In place of calculations or measurements, all entries below give a machine-learned model's estimate of what the named method would yield. Some random noise has been added.

For a complex of Cr on the Si sublattice and the Mg_Ge substitutional defect at nearest-neighbour separation in SiGe, the pair binding energy (energy of the isolated neutral defects minus that of the neutral pair) at the surrogate HSE06 level of theory is 1.2 eV.
The surrogate HSE06 functional places the defect-pair binding energy (all species neutral, positive for attraction) for the nearest-neighbour pair of Ta on the Ge sublattice and the Co_Si substitutional defect in SiGe, ordered as zinc blende (the real alloy is random) at 2.50 eV.
Entry for vanadium at a site normally held by Ge and one Cr atom in an interstitial position side by side in SiGe (F-43m): surrogate HSE06 neutral-pair binding energy (positive when the pair is more stable than its separate neutral parts) = 1.84 eV.
The surrogate HSE06 value of the defect binding energy (pair and separate parts all uncharged, positive means bound) for silicon with the Mo-on-Si substitution sitting right next to Se at a site normally held by Si is 1.99 eV.
The surrogate HSE06 prediction for the incremental binding energy (separate cluster and interstitial minus the combined complex, all neutral) of one Ag atom in an interstitial position bound to the vacancy-dopant cluster N3V in germanium is 3.3 eV.
For a single Zr interstitial trapped by a complex of one vacancy and one Sn on adjoining lattice sites in Ge, the surrogate HSE06 trap binding energy (last interstitial only, all species neutral, positive if trapped) is about 2.4 eV.
Turning to interstitial Mo held at the N3V cluster in Ge, the surrogate HSE06 interstitial detachment energy (cost of moving the added interstitial far from the cluster, all species neutral) amounts to 3.1 eV.
The total cluster binding energy obtained with surrogate HSE06 for the NBe2V complex in germanium (remark: all defects neutral) is 2.74 eV.
The table lists the surrogate HSE06 interstitial binding energy (relative to the existing neutral cluster and a distant neutral interstitial, positive if bound) for a single Pd interstitial held at a complex of one vacancy and four Sn on adjoining lattice sites in silicon as 1.58 eV.
The surrogate HSE06 prediction for the interstitial trapping energy (energy before capture minus energy after, neutral charge states throughout) of the complex formed when one Fe atom in an interstitial position joins a vacancy decorated with three C on adjacent substitutional sites in Ge is about 3.62 eV.
Going by surrogate HSE06, the interstitial binding energy (relative to the existing neutral cluster and a distant neutral interstitial, positive if bound) for an interstitial S atom bound to a single TeV defect in Si should be 4.3 eV.
Applied to a complex of a single Cr interstitial and Ag occupying one Si site at nearest-neighbour separation in SiGe, ordered as zinc blende (the real alloy is random), surrogate HSE06 gives the neutral-pair binding energy (positive when the pair is more stable than its separate neutral parts) as about 2.0 eV.
Property: defect-defect binding energy; system: Mo on the Si sublattice and substitutional B side by side in Si (Fd-3m) (remark: all defects neutral); surrogate HSE06 value: 0.3 eV.
